SrGa2HfO6 (R3, rhombohedral)
functional: ML-DFT-r2SCAN
cohesive energy including spin-orbit coupling: 5.82 eV atom⁻¹

BaSrSnO4 (I4mm, tetragonal)
functional: ML-r2SCAN+rVV10
cohesive energy including spin-orbit coupling: 5.38 eV atom⁻¹

Y26SbTe10As9S3 (R-3m, rhombohedral)
functional: ML-r2SCAN+rVV10
cohesive energy including spin-orbit coupling: 5.23 eV atom⁻¹

Cs2SeS2 (Cmc2_1, orthorhombic)
functional: ML-r2SCAN+rVV10
cohesive energy including spin-orbit coupling: 3.07 eV atom⁻¹

Sc6TiIn (P4/mmm, tetragonal)
functional: ML-DFT-r2SCAN
cohesive energy including spin-orbit coupling: 3.96 eV atom⁻¹

Sr4IrAg3 (Pm, monoclinic)
functional: ML-DFT-r2SCAN
cohesive energy including spin-orbit coupling: 3.04 eV atom⁻¹

Hf2ScPtC (P4/mmm)
functional: ML-DFT-r2SCAN
cohesive energy including spin-orbit coupling: 6.68 eV atom⁻¹

LaPt6CN (Cm, monoclinic)
functional: ML-DFT-r2SCAN
cohesive energy including spin-orbit coupling: 5.68 eV atom⁻¹

Th2Ge2TeSe (P4mm, tetragonal)
functional: ML-DFT-r2SCAN
cohesive energy including spin-orbit coupling: 5.15 eV atom⁻¹

Ni2AgSn2 (P-3m1, trigonal)
functional: ML-DFT-r2SCAN
cohesive energy including spin-orbit coupling: 3.67 eV atom⁻¹

Cs4PtAu2 (Pnma)
functional: ML-DFT-r2SCAN
cohesive energy including spin-orbit coupling: 2.35 eV atom⁻¹

TiTa2Au (Ama2)
functional: ML-DFT-r2SCAN
cohesive energy including spin-orbit coupling: 6.09 eV atom⁻¹

ZrTiAl (P2_1, monoclinic)
functional: ML-r2SCAN+rVV10
cohesive energy including spin-orbit coupling: 5.19 eV atom⁻¹

La8HfMg10Ta5Ir6 (P1, triclinic)
functional: ML-DFT-r2SCAN
cohesive energy including spin-orbit coupling: 4.73 eV atom⁻¹

ScMo2SbO9 (C2/c, monoclinic)
functional: ML-DFT-r2SCAN
cohesive energy including spin-orbit coupling: 5.68 eV atom⁻¹

Li2CdGe (Fm-3m, cubic)
functional: ML-DFT-r2SCAN
cohesive energy including spin-orbit coupling: 2.25 eV atom⁻¹

Sc3Ag2Rh (P4/mmm, tetragonal)
functional: ML-DFT-r2SCAN
cohesive energy including spin-orbit coupling: 4.40 eV atom⁻¹

ScRh8 (I4/mmm, tetragonal)
functional: ML-DFT-r2SCAN
cohesive energy including spin-orbit coupling: 5.36 eV atom⁻¹

SrMgPt (P4/nmm, tetragonal)
functional: ML-DFT-r2SCAN
cohesive energy including spin-orbit coupling: 3.64 eV atom⁻¹

Hf6Mg5Ti17Bi18N11 (C2/m)
functional: ML-DFT-r2SCAN
cohesive energy including spin-orbit coupling: 4.57 eV atom⁻¹

WPtPdZn (F-43m, cubic)
functional: ML-DFT-r2SCAN
cohesive energy including spin-orbit coupling: 4.70 eV atom⁻¹

ZrAu4ZnGa2 (P4/mmm, tetragonal)
functional: ML-DFT-r2SCAN
cohesive energy including spin-orbit coupling: 3.67 eV atom⁻¹

BaCuBiSe4 (P2_1/m, monoclinic)
functional: ML-r2SCAN+rVV10
cohesive energy including spin-orbit coupling: 3.49 eV atom⁻¹

Eu2OsH5 (I4mm)
functional: ML-DFT-r2SCAN
cohesive energy including spin-orbit coupling: 3.55 eV atom⁻¹